Estimates from a network trained on simulations for known or invented materials (not calculations):

YGaAs₂O₈ (space group No. 65), at 300 kelvin by ML-r²SCAN -> v_median of heat-carrying phonons 3.76 km/s
AlTi3N5 (space group P-1), at 300 K by ML-r²SCAN -> v_median of heat-carrying phonons 5.23 km/s
Sr₇Mg₂N₆ (space group No. 12), at 300 kelvin by ML-r²SCAN -> v_median of heat-carrying phonons 2.38 km/s
CaSc2S4 (space group Cmcm), at 300 K by ML-r²SCAN -> v_median of heat-carrying phonons 3.04 km/s
Cd₇NiTi₄O₁₆ (space group No. 2), at 300 kelvin by ML-r2SCAN+U -> v_median of heat-carrying phonons 2.79 km/s
HfCu₆Pd₂F₂₄ (space group No. 14), at 300 kelvin by ML-r²SCAN -> v_median of heat-carrying phonons 2.08 km/s
K2PtCl4 (space group P4/mmm), at 300 K by ML-r2SCAN+rVV10 -> v_median of heat-carrying phonons 1.62 km/s
NiMnSeO₆ (space group No. 102), at 300 kelvin by ML-r2SCAN+U -> v_median of heat-carrying phonons 4.37 km/s